# Machine-learning estimates for real and hypothetical materials

When monoclinic ordered Hf$_{2.5}$Ti$_{0.5}$Bi$_2$(11$\bar{2}$) (space group C2/m) is calculated with an ML model of the study of adsorption in HSE06 (starting from r²SCAN's structures), the HSE06 adsorption energy of O is -2.91 eV.

We ran ML-BEEF-vdW, on RPBE's structures on the (0001) surface of Zr3Al3N5 (space group P63/mmc) and found that its ΔE_CO* (BEEF-vdW) is -1.30 eV.

When triclinic Ti$_2$SiGeO$_8$(100) (space group P$\bar{1}$) is calculated with an ML model of the study of adsorption in HSE06 (starting from r²SCAN's structures), the HSE06 adsorption energy of H is -0.25 eV.

When orthorhombic Ta$_2$Se$_3$(100) (space group Pnma) is calculated with ML-RPBE, the RPBE adsorption energy of OH is -0.47 eV.

We ran an ML model of the study of adsorption in HSE06 (starting from r²SCAN's structures) on triclinic TaMo$_6$Se$_8$(10$\bar{1}$) (space group P1) and found that its HSE06 adsorption energy of H is 0.02 eV.

When monoclinic CrMo$_2$O$_7$(10$\bar{2}$) (space group P2$_1$) is calculated with ML-r2SCAN, the S adsorption energy (r2SCAN) is -0.06 eV.

We ran an ML model of the study of adsorption in HSE06+D4 (starting from r²SCAN's structures) on the (001) surface of Rb4Ir4C4Ge3SiAs4 (space group P4mm) and found that its CH$_3$ adsorption energy (HSE06+D4) is 0.86 eV.

We ran ML-r2SCAN on triclinic LiMo$_3$Ca$_4$(1$\bar{1}$0) (space group P$\bar{1}$) and found that its H adsorption energy (r2SCAN) is -0.82 eV.

We ran an ML model of the study of adsorption in HSE06 (starting from r²SCAN+rVV10's structures) on orthorhombic CsRb$_5$Cl$_6$(100) (space group Pma2) and found that its E$_{ads}$ of CO (HSE06) is -0.08 eV.

We ran ML-RPBE on the (10-11) facet of DyIr4B (space group P6/mmm, #191) and found that its O adsorption energy (RPBE) is -0.63 eV.

We ran ML-r2SCAN on orthorhombic Ir$_2$Ru$_3$O$_{10}$(100) (space group Cmmm) and found that its adsorption energy of H$_2$O calculated with the r²SCAN functional is -1.26 eV.

When the (10-1) surface of VS4 (space group C2/c) is calculated with an ML model of the study of adsorption in HSE06 (starting from r²SCAN's structures), the HSE06 adsorption energy of H is 0.83 eV.